These calculated values have been blurred a little, so none is exact.

What does approximate r2SCAN+rVV10 with HSE06 band edges give for the valence-band edge of Mo<sub>0.5</sub>W<sub>0.5</sub>Se<sub>2</sub> above that of MgI<sub>2</sub> of a MgI<sub>2</sub>/Mo<sub>0.5</sub>W<sub>0.5</sub>Se<sub>2</sub> heterobilayer (remark: this method failed a lab check: barrier for holes)? 1.53 eV.
What does approximate r2SCAN+rVV10 with HSE06 band edges give for the valence-band edge of SbI<sub>3</sub> above that of WSeS of a WSeS/SbI<sub>3</sub> heterobilayer (remark: this method failed a lab check: barrier for holes)? -0.4 eV.
When a MoSeTe/ZrS<sub>2</sub> heterobilayer (remark: unreliable, as it has next to no gap; this method failed a lab check: barrier for holes) is treated with approximate r2SCAN+rVV10 with HSE06 band edges, the valence-band edge of ZrS<sub>2</sub> above that of MoSeTe is about -1.9 eV.
For a system consisting of a GaTe/BiTeI heterobilayer (remark: this method failed a lab check: barrier for holes), the approximate r2SCAN+rVV10 with HSE06 band edges valence-band edge of BiTeI above that of GaTe is about -0.53 eV.
With the approximate r2SCAN+rVV10 with HSE06 band edges functional, the valence-band edge of PbI<sub>2</sub> above that of PtS<sub>2</sub> for PtS2 on PbI2 (remark: this method failed a lab check: barrier for holes) works out to about -0.11 eV.
For the valence-band edge of HfSe<sub>2</sub> above that of MoS<sub>2</sub> for a MoS<sub>2</sub>/HfSe<sub>2</sub> heterobilayer (remark: this method failed a lab check: barrier for holes), the approximate r2SCAN+rVV10 with HSE06 band edges value is 0.6 eV.
For a system consisting of a Sb<sub>2</sub>Te<sub>2</sub>Se/SnS<sub>2</sub> heterobilayer (remark: this method failed a lab check: barrier for holes), the approximate r2SCAN+rVV10 with HSE06 band edges valence-band edge of SnS<sub>2</sub> above that of Sb<sub>2</sub>Te<sub>2</sub>Se is about -2.06 eV.
Question: For a CaI<sub>2</sub>/WSe<sub>2</sub> heterobilayer (remark: this method failed a lab check: barrier for holes), what is the valence-band edge of WSe<sub>2</sub> above that of CaI<sub>2</sub> in approximate r2SCAN+rVV10 with HSE06 band edges? Answer: about 1.75 eV.
Within approximate r2SCAN+rVV10 with HSE06 band edges, the valence-band edge of WSe<sub>2</sub> above that of Ca(OH)<sub>2</sub> for a Ca(OH)<sub>2</sub>/WSe<sub>2</sub> heterobilayer (remark: this method failed a lab check: barrier for holes) comes to 1.4 eV.
The valence-band edge of Bi<sub>2</sub>Se<sub>3</sub> above that of WSi<sub>2</sub>N<sub>4</sub> for a WSi<sub>2</sub>N<sub>4</sub>/Bi<sub>2</sub>Se<sub>3</sub> heterobilayer (remark: this method failed a lab check: barrier for holes), according to approximate r2SCAN+rVV10 with HSE06 band edges, is about -0.74 eV.
For a CdBr<sub>2</sub>/MoSi<sub>2</sub>N<sub>4</sub> heterobilayer (remark: this method failed a lab check: barrier for holes), approximate r2SCAN+rVV10 with HSE06 band edges gives the valence-band edge of MoSi<sub>2</sub>N<sub>4</sub> above that of CdBr<sub>2</sub> as about 1.9 eV.
In the approximate r2SCAN+rVV10 with HSE06 band edges description of an InOBr/SnSe<sub>2</sub> heterobilayer (remark: this method failed a lab check: barrier for holes), the valence-band edge of SnSe<sub>2</sub> above that of InOBr is 1.30 eV.
